{"formula": "Sr19Ho6P3Se24", "sg": "I4/mmm", "case": "(116) surface", "xc": "ML-r2SCAN", "meta-GGA (r2SCAN) adsorption energy for *F [eV]": -2.0}
{"formula": "Fe5 Pd4", "sg": "I4/mmm", "case": "(103) face", "xc": "ML-RPBE", "RPBE-calculated sulfur adsorption energy ΔE_S* [eV]": -1.8}
{"formula": "Nb2 S5 Te1 Ti2", "sg": "Pmm2", "case": "(013) face", "xc": "an ML model of the study of adsorption in HSE06+D4 (starting from r²SCAN+rVV10's structures)", "adsorption energy ΔE_H calculated with HSE06+D4 [eV]": -0.7}
{"formula": "ZrPdZn4", "sg": "P6/mmm", "case": "(21-31) surface", "xc": "ML-RPBE", "RPBE-calculated carbon adsorption energy ΔE_C* [eV]": 2.3}
{"formula": "Al2 S1", "sg": "P6₃/mmc", "case": "(0001) face", "xc": "ML-RPBE", "RPBE-calculated nitrogen adsorption energy ΔE_N* [eV]": -0.6}
{"formula": "TaSi2", "sg": "I4/mmm", "case": "(103) surface", "xc": "an ML model of the study of adsorption in HSE06+D4 (starting from r²SCAN's structures)", "adsorption energy ΔE_Cl calculated with HSE06+D4 [eV]": -1.9}
{"formula": "C1 Mg1 Mo1 Sc1", "sg": "C2/m", "case": "(110) face", "xc": "ML-r2SCAN", "meta-GGA (r2SCAN) adsorption energy for *O [eV]": -3.0}
{"formula": "H1 Pd1 Pt1", "sg": "P4/nmm", "case": "(102) face", "xc": "ML-RPBE", "RPBE-calculated hydrogen adsorption energy ΔE_H* [eV]": -0.3}
{"formula": "Ag1 Mg2 Sm1 Te4", "sg": "I4̄2m", "case": "(001) face", "xc": "an ML model of the study of adsorption in HSE06 (starting from r²SCAN+rVV10's structures)", "E_ads of CO (HSE06) [eV]": -0.4}
{"formula": "Ga6 Mn15 Ta13 V12", "sg": "R3̄m", "case": "(0001) face", "xc": "an ML model of the study of adsorption in HSE06+D4 (starting from r²SCAN's structures)", "energy of adsorption of OH from the D4-corrected HSE06 hybrid functional [eV]": -1.9}
{"formula": "Ba3Ra3O8", "sg": "P-31m", "case": "(0001) surface", "xc": "an ML model of the study of adsorption in HSE06 (starting from r²SCAN+rVV10's structures)", "S adsorption energy (HSE06) [eV]": -0.3}
{"formula": "Ag10 Au2 Ge6 Rb3", "sg": "P6/mmm", "case": "(0001) face", "xc": "an ML model of the study of adsorption in HSE06 (starting from r²SCAN's structures)", "H adsorption energy (HSE06) [eV]": 0.0}